Estimates for ideal, clean interfaces

nickel(111)/Ba2ZrS4(001) interface
functional: ML-estimated r²SCAN+rVV10
remark: this method failed a lab check: work of separation
separation work: 1.37 J m⁻²

magnesium telluride (10-10)/Sr3GeO(010) interface
functional: ML-estimated r²SCAN+rVV10
separation work: 1.17 J m⁻²

LiTl(111)/cesium fluoride (110) interface
functional: ML-estimated r²SCAN+rVV10
remark: this method failed a lab check: work of separation
separation work: 0.85 J m⁻²

In(101) on ReO3(110) (rhenium trioxide structure)
functional: ML-estimated r²SCAN+rVV10
remark: this method has passed no lab check, and failed one on pairs that react
ideal work of separation (W_sep): 0.83 J m⁻²

hexagonal cobalt(10-11)/magnesium tantalate (100) interface
functional: ML-estimated r²SCAN+rVV10
remark: this method failed a lab check: work of separation
separation work: 1.28 J m⁻²

CoPt(100)/Ga2AsP(100) [zincblende (110)] interface
functional: ML-estimated r²SCAN+rVV10
remark: this method failed a lab check: work of separation
separation work: 2.67 J m⁻²

hafnium carbide (100)/zirconium monosilicide (010) interface
functional: ML-estimated r²SCAN+rVV10
separation work: 2.02 J m⁻²

molybdenum diphosphide (021)/V2GaC(0001) interface
functional: ML-estimated r²SCAN+rVV10
separation work: 3.87 J m⁻²

Pm-3m TbHg(111) on P-3m1 HfTe2(0001)
functional: ML-estimated r²SCAN+rVV10
separation work: 1.49 J m⁻²

iron rhodium (110)/protactinium(101) interface
functional: ML-estimated r²SCAN+rVV10
separation work: 4.01 J m⁻²

YPd3(100)/copper(110) interface
functional: ML-estimated r²SCAN+rVV10
separation work: 3.3 J m⁻²

HfW2(110)/LiPb(11-20) interface
functional: ML-estimated r²SCAN+rVV10
separation work: 2.41 J m⁻²

hexagonal niobium nitride (10-10)/platinum silicide (011) interface
functional: ML-estimated r²SCAN+rVV10
separation work: 1.64 J m⁻²

Cmce CoGe2(110) on I-42d CdGeAs2(100)
functional: ML-estimated r²SCAN+rVV10
remark: this method failed a lab check: work of separation
separation work: 1.87 J m⁻²

samarium(0001)/hafnium ditelluride (0001) interface
functional: ML-estimated r²SCAN+rVV10
separation work: 1.57 J m⁻²

platinum(100)/diiron boride (001) interface
functional: ML-estimated r²SCAN+rVV10
separation work: 5.15 J m⁻²